{"compound": "ScZrCu2As3", "space_group": "P63mc", "system": "(10-10) surface", "method": "ML-DFT-r2SCAN", "surface energy γ [J/m^2]": 0.88}
{"compound": "Y₄SnCSb", "space_group": "Cmcm", "system": "(110)-oriented surface", "method": "ML-DFT-r2SCAN", "surface energy γ [J/m^2]": 0.99}
{"compound": "GeSe(001) on BiGaO₃(001)", "method": "ML-r2SCAN+rVV10 with HSE06 band edges", "valence band step from BiGaO₃ to GeSe [eV]": 2.26}
{"compound": "Hf₂SbPN₆", "space_group": "P2₁2₁2₁", "method": "ML-r2SCAN+rVV10", "E_form [eV atom⁻¹]": -1.05}
{"compound": "In₀.₉₃₇₅Ga₀.₀₆₂₅As–Hg₀.₃₇₅Mg₀.₆₂₅S heterointerface on a (110) InP substrate", "method": "ML-HSE06 + spin-orbit coupling", "remark": "this method failed a lab check", "valence band step from Hg₀.₃₇₅Mg₀.₆₂₅S to In₀.₉₃₇₅Ga₀.₀₆₂₅As [eV]": 1.56}
{"compound": "Ti₃Si₆Ir₃F₄", "space_group": "P1̄", "system": "(104̄)-oriented surface", "method": "ML-r2SCAN+rVV10", "electron work function [eV]": 4.52}
{"compound": "ordered Cs₀.₅Rb₀.₅FeSi₁.₈₇₅Sn₀.₁₂₅O₆", "space_group": "P1", "method": "ML-r2SCAN+U+rVV10", "remark": "without LO-TO splitting", "top zone-centre optical mode [cm⁻¹]": 1153}
{"compound": "rhenium", "space_group": "P6₃/mmc", "system": "dilute In impurity", "method": "ML-DFT-r2SCAN", "solution enthalpy referenced to the pure solute element [eV]": 1.60}
{"compound": "Ni₆Ge₂Si", "space_group": "P6̄2m", "method": "ML-DFT-r2SCAN", "E_form [eV atom⁻¹]": -0.34}
{"compound": "GaAs0.25Sb0.75/In0.6875Al0.3125As on AlAs0.1875Sb0.8125(001)", "method": "ML-HSE06 + spin-orbit coupling", "remark": "this method failed a lab check", "conduction band step from GaAs₀.₂₅Sb₀.₇₅ to In₀.₆₈₇₅Al₀.₃₁₂₅As [eV]": -0.23}
{"compound": "La₈Bi₃O₈Te", "space_group": "P4/mmm", "method": "ML-DFT-r2SCAN", "E_form [eV atom⁻¹]": -3.01}
{"compound": "a-CH (atomic ratio C:H = 93:7, mass density 3.464 g cm⁻³)", "method": "ML-r2SCAN+rVV10", "remark": "a learned potential made the glass", "modulus of elasticity [GPa]": 723}